Estimated by a model fitted to DFT

crystal	method	remark	work of interfacial separation [J/m²]
P-62m TaN(10-10) on Pm-3m LaAlO3(110)	ML-r2SCAN+rVV10	this method failed a lab check: work of separation	3.01
cubic PrH2(110) grown on cubic ThTe(111)	ML-r2SCAN+rVV10	-	1.48
cubic YP(100) grown on cubic ScSe(100)	ML-r2SCAN+rVV10	-	1.49
orthorhombic Ag3Sn(021) grown on orthorhombic BaAg2(011)	ML-r2SCAN+rVV10	-	1.35